A fitted model's guesses for real and hypothetical materials (not simulated directly):

| Formula | Space group | System | Functional | Remark | Result |
|---|---|---|---|---|---|
| Ca4GeN4 | I-4 | - | ML-r²SCANh | - | estimated VBM–CBM gap 2.71 eV |
| WNbRe2(110) surface | Fm-3m | - | ML-PBEsol | - | work function 4.83 eV |
| Cs(110) (Im-3m) deposited on Si(110) (Fd-3m) | - | - | ML-r²SCAN+rVV10 | this method failed a lab check | work of separation W_sep 1.09 J/m^2 |
| CdZn2S3 | Imm2 | cadmium antisite on the zinc site, at the allowed chemical potentials that minimize its formation energy | ML-r²SCAN with HSE06 band edges | further charges may be stable | E_form (EF at midgap) 0.08 eV |
| Zr3P2S2(061) surface | Cmmm | - | an ML model of the study of adsorption in HSE06 (starting from r²SCAN's structures) | - | OH adsorption energy (HSE06) -0.69 eV |
| K4Mg6Ga3Cu2 | C2/m | - | ML-r2SCAN | - | formation energy per atom -0.04 eV per atom |
| Mn3SeO6 | R-3 | neutral O vacancy, O-rich | ML-r²SCAN+U | - | energy of formation 2.33 eV |
| MgGeTe2 | R-3m | sodium substituting for magnesium | ML-HSE06 | further charges may be stable | acceptor level (0/1−) above Ev 0.00 eV |
| In0.125Al0.75Ga0.125N/In0.25Ga0.75N on GaN(0001) | - | - | ML-HSE06+SOC | this method failed a lab check | conduction band discontinuity ΔEc (positive if higher in In0.25Ga0.75N) -1.14 eV |
| SIn24As7Te24 | P1 | - | ML-r²SCAN+rVV10 | - | bulk modulus B 28.0 GPa |
| Sr2GaPbCl8 | P-1 | - | ML-r²SCAN+rVV10 | - | effective mass of holes 7.0 m0 |
| CaLaAg4 | Imm2 | neutral missing lanthanum atom, lanthanum chemical potential at its upper limit | ML-r2SCAN | - | energy of formation 2.37 eV |
| ZnAlON | Pmc2_1 | missing zinc atom | ML-DD-RSH-CAM | further charges may be stable | acceptor level (0/1−) above Ev 2.12 eV |
| LiBe3BO5 | P2_1 | temperature: 300 | ML-r2SCAN | - | isotopically pure average lattice thermal conductivity at 300 K (r2SCAN, BTE) 53 W m-1 K-1 |
| RbSr4Bi3O(211) surface | I4/mcm | - | ML-r²SCAN+rVV10 | - | surface formation energy 0.62 J/m^2 |
| PaU4O10 | I4/m | - | ML-r²SCAN+U | - | estimated VBM–CBM gap 0.00 eV |
| amorphous Hf91Al9 oxynitride with 12% N | - | - | ML-r²SCAN+rVV10 | a learned potential made the glass | elastic modulus 158 GPa |
| interface of Ga0.3125In0.6875As with Ga0.875In0.125As on a (001) GaAs0.25P0.75 substrate | - | - | ML-HSE06+SOC | this method failed a lab check | valence band discontinuity ΔEv (positive if higher in In0.6875Ga0.3125As) 0.20 eV |
| Ag2ZrSe3 | P2_1/m | - | ML-r²SCAN and r²SCAN+rVV10 | - | low-frequency dielectric constant 17.3 |
| TlICl2 | R-3m | - | ML-r2SCAN | - | r2SCAN electronic dielectric constant 4.14 |
| 1:2 ordered perovskite Ba3CaTa2O9(11-20) surface | - | from the bulk band edges | ML-r2SCAN | - | valence band maximum below the vacuum level 6.03 eV |
| ZnFe5Co2Ge4Pt5(010) surface | Fmm2 | - | ML-RPBE | - | Ead of H using RPBE -0.19 eV |
| melt-quenched amorphous Si0.86Sc0.14O1.93 | - | - | ML-r2SCAN | a learned potential made the glass | E_form -3.00 eV per atom |
| melt-quenched amorphous BSiAlOxNy (B:Si:Al = 50:40:10, O:N = 90:10) | - | - | ML-r²SCAN+rVV10 | a learned potential made the glass | E_form -2.56 eV per atom |